# Surrogate-model predictions for materials that may not exist

With ML-HSE06, we obtain for the (100) surface of CaNb2O3(SbO4)2 (C2/c) (from the bulk band edges) an ionization potential of 7.9 eV. Calculations on the (001) surface plane of BaSiP₂O₈ (No. 12) (from the bulk band edges) with ML-HSE06 yield an ionization potential of 4.7 eV. Calculations on the (213̄1) surface plane of BiCaSbO₆ (No. 163) (from the bulk band edges) with ML-HSE06 yield an ionization potential of 8.4 eV. With ML-r2SCAN, we obtain for the (101) surface plane of ZnCaSbF (No. 129) (from the bulk band edges) an ionization potential of 3.5 eV. With ML-r²SCAN+rVV10, we obtain for the (100) surface plane of BaBi₂Se₄ (barium bismuth selenide) (No. 63) (from the bulk band edges) an ionization potential of 5.0 eV. Calculations on the (10-12) surface of Rb2PdC2 (P-3m1) (from the bulk band edges) with ML-r2SCAN yield an ionization potential of 3.1 eV. Calculations on the (113) surface plane of HgCd₇Ge₃S₁₄ (No. 115) (from the bulk band edges) with ML-HSE06 yield an ionization potential of 6.9 eV. With ML-r²SCAN+rVV10, we obtain for the (20-1) surface of ZrSe3 (P21/m) (from the bulk band edges) an ionization potential of 5.4 eV. With ML-HSE06, we obtain for the (101) surface of Li2BeIn2BC4N7 (P1) (from the bulk band edges) an ionization potential of 5.7 eV. Calculations on the (110) surface plane of Sc₃Si₂Ag₃Sn₂Se₁₂ (No. 12) (from the bulk band edges) with ML-HSE06 yield an ionization potential of 5.6 eV. With ML-HSE06, we obtain for the (110) surface plane of MnB₂O₄ (No. 227) (from the bulk band edges) an ionization potential of 7.0 eV. With ML-r2SCAN, we obtain for the (103) surface plane of Sr₃CdO₄ (strontium cadmium oxide) (No. 31) (from the bulk band edges) an ionization potential of 3.7 eV. With ML-r²SCAN+rVV10, we obtain for the (100) surface plane of TlGeSe₃ (No. 61) (from the bulk band edges) an ionization potential of 5.5 eV. Calculations on the (0001) surface of CaMg6Hf(BO3)6 (R-3) (from the bulk band edges) with ML-HSE06 yield an ionization potential of 6.9 eV. Calculations on the (010) surface of Sr2SmTa3O11 (Immm) (from the bulk band edges) with ML-r2SCAN (remark: 4f levels left out) yield an ionization potential of 7.1 eV. With ML-r²SCAN+rVV10, we obtain for the (112) surface plane of CeBr₄ (cerium bromide) (No. 12) (from the bulk band edges) an ionization potential of 7.4 eV. With ML-HSE06, we obtain for the (100) surface of RaV(PO4)2 (C2/m) (from the bulk band edges) an ionization potential of 9.0 eV. Calculations on the (001) surface plane of Tl₂Se₃ (thallium selenide) (No. 15) (from the bulk band edges) with ML-HSE06 yield an ionization potential of 4.8 eV. Calculations on the (010) surface of AgAl2O4 (P21/m) (from the bulk band edges) with ML-HSE06 yield an ionization potential of 6.9 eV. Calculations on the (102̄) surface plane of K₅InSe₄ (potassium indium selenide) (No. 11) (from the bulk band edges) with ML-HSE06 yield an ionization potential of 3.9 eV. With ML-r²SCAN+rVV10, we obtain for the (001) surface plane of CdC₂S₂O₆F₆ (No. 2) (from the bulk band edges) an ionization potential of 8.3 eV. Calculations on the (110) surface plane of K₂Mo₃Se₄ (potassium molybdenum selenide) (No. 221) (from the bulk band edges) with ML-r²SCAN+rVV10 yield an ionization potential of 3.6 eV. With ML-r2SCAN, we obtain for the (110) surface plane of ABW-type LiZnPO₄·H₂O (from the bulk band edges) an ionization potential of 7.2 eV. With ML-r²SCAN+rVV10, we obtain for the (100) surface of AgSrBr3 (Pnma) (from the bulk band edges) an ionization potential of 6.6 eV.